Estimated by a model fitted to DFT

[ML-HSE06] monoclinic ZrO2 in P21/c, Li on Zr's site next to interstitial Cl: pairing energy (energy cost of separating the pair) for neutral defects = 3.27 eV